Estimates, from a fitted model

ML-estimated bandgap [eV]:
Cs₂In₀.₁Sn₀.₉I₅.₉₁: 1.2
NdTeCl: 1.7
Zn0.59Ba0.41Se: 2.5
Na₃GdB₂S₆ [P2₁/c, no. 14]: 3.2
Dy₃SbO₃: 0.9
V1.95P0.05O3: 0.48
KTaBi₄Se₂O₁₃: 3.3
Sr₃Y₂Cu₁₄O₁₄Cl₂: 2.3
Ga3.2Cu0.5Se0.8: 1.0
ClLi₇N₂ [F4̄3m, no. 216]: 2.7
Ga₄I₂O₅: 3.6
Rb₃FeO₃: 2.4
Eu₀.₀₁Gd₁.₉₉Ti₂O₇: 3.8
BeGd2O4: 5.8
FeCuTeF: 1.0
InPSeS3: 2.9
Zr0.8835Hf0.0465Se2: 1.1
Pd₀.₂Pt₀.₈Se₂: 0.80
Fe₁.₅Al₀.₅O₃: 2.3
Pb2SnO4: 2.7
SrTaFeO₅: 2.3
TeMo3I6O7 [P21/c]: 1.2
AuBe₅S₈: 1.9
Cs2Cd3Se4: 2.7
NaCs₂BCl₆: 6.2
Y4InSbS9: 2.0
Sr₂FeOsO₆: 1.1
CsTa₃Se₁.₈₄S₀.₁₆O₁₂: 3.9
Rb₃Gd₂Cl₉: 5.6
Sr₀.₇₅Ba₀.₂₅Nd₂Se₄: 2.1
BaSbO2Br: 3.5
Na2Sn(PSe3)2: 2.0